wurtzite-structured ZnO(10−10)/Cr(110) interface | ML-r²SCAN+rVV10 with HSE06 band edges | n-SBH: -0.25 eV